Surrogate-model predictions

Compound	Functional	Work of separation [J/m²]
film of RbDyO2(10-14) on AgTcO4(001)	ML-estimated r2SCAN+rVV10	0.81